{"formula": "K3Cr2V2F13 (110) surface", "sg": "I4/mmm", "xc": "ML-r2SCAN", "E_surf [J/m2]": 0.56}
{"formula": "FeS (iron(II) sulfide)", "sg": "P2/c", "case": "(010) slab", "xc": "ML-r²SCAN+D4", "E_surf [J/m2]": 0.37}
{"formula": "Mg3GeO4 (310) surface", "sg": "Pm-3m", "xc": "ML-r2SCAN", "E_surf [J/m2]": 0.73}
{"formula": "TlCu2Sn2S6", "sg": "P1", "case": "(110) surface", "xc": "ML-r²SCAN+rVV10", "E_surf [J/m2]": 0.35}
{"formula": "LuFe4Sb2 (211) surface", "sg": "P4_2/mnm", "xc": "ML-r2SCAN", "E_surf [J/m2]": 1.01}
{"formula": "Sc4TiW7", "sg": "C2/m", "case": "(110) surface", "xc": "ML-r2SCAN", "E_surf [J/m2]": 2.22}
{"formula": "Sr4MgZn3 (010) surface", "sg": "Pmm2", "xc": "ML-r2SCAN", "E_surf [J/m2]": 0.49}
{"formula": "NaInSnP2", "sg": "R3m", "case": "(10-17) surface", "xc": "ML-r²SCAN+rVV10", "E_surf [J/m2]": 0.71}
{"formula": "Ni2GaGe (100) surface", "sg": "P2_1", "xc": "ML-r2SCAN", "E_surf [J/m2]": 1.08}
{"formula": "Na3CuTe3", "sg": "P42/mnm", "case": "(201) surface", "xc": "ML-r²SCAN+U", "E_surf [J/m2]": 0.25}
{"formula": "W3Cr2Ge (221) surface", "sg": "P4_132", "xc": "ML-r2SCAN", "E_surf [J/m2]": 2.75}
{"formula": "YGa (107) surface", "sg": "I4/mmm", "xc": "ML-r²SCAN+rVV10", "E_surf [J/m2]": 1.34}
{"formula": "Ba2In2O5 (barium indate)", "sg": "P4mm", "case": "(102) slab", "xc": "ML-r2SCAN", "E_surf [J/m2]": 0.95}
{"formula": "ScGaAs2 (010) surface", "sg": "Pmc2_1", "xc": "ML-r2SCAN", "E_surf [J/m2]": 0.62}
{"formula": "LiScNiGa (100) surface", "sg": "F-43m", "xc": "ML-r²SCAN+rVV10", "E_surf [J/m2]": 1.69}
{"formula": "K8Ga7BSe8S8 (1-21) surface", "sg": "P1", "xc": "ML-r2SCAN", "E_surf [J/m2]": 0.32}
{"formula": "CeTh7Be28Zn4N32 (100) surface", "sg": "P2_1/c", "xc": "ML-r2SCAN", "E_surf [J/m2]": 1.36}
{"formula": "Ba2LaFe3O8 (110) surface", "sg": "P4/mmm", "xc": "ML-r²SCAN+U", "E_surf [J/m2]": 1.09}
{"formula": "Zr2Pt2AlSb", "sg": "I-42d", "case": "(116) surface", "xc": "ML-r2SCAN", "E_surf [J/m2]": 1.84}
{"formula": "MgGa16Ge7Te32 (101) surface", "sg": "I-4", "xc": "ML-r2SCAN", "E_surf [J/m2]": 0.24}
{"formula": "KFe12Sb6 (0001) surface", "sg": "P-31m", "xc": "ML-r²SCAN+rVV10", "E_surf [J/m2]": 0.54}
{"formula": "SrHg5", "sg": "P6/mmm", "case": "(11-20) surface", "xc": "ML-r2SCAN", "E_surf [J/m2]": 0.37}
{"formula": "ZrV2C3 (01-12) surface", "sg": "P-3m1", "xc": "ML-r2SCAN", "E_surf [J/m2]": 1.28}
{"formula": "Y4Ni2Zn3 (021) surface", "sg": "Cmmm", "xc": "ML-r2SCAN", "E_surf [J/m2]": 1.25}